Approximate values from a learned model for materials that may not exist (not first-principles results)

compound  symmetry  case  functional  remark  result
Al(111)/monolayer α-In2Se3 (octahedral In down) contact  -  -  ML-r2SCAN+rVV10 with HSE06 band edges  this method failed a lab check  electron injection barrier -0.44 eV
Y3Zn  P-1, triclinic  -  ML-r²SCAN  -  formation enthalpy -0.14 eV per atom
Ir2P deposited on ZnS(001)  -  -  ML-r2SCAN with HSE06 band edges  this method failed a lab check  electron injection barrier 1.42 eV
Tb3Dy2Se6  C2/m, monoclinic  (001) slab  ML-r²SCAN  -  surface energy 0.76 J/m2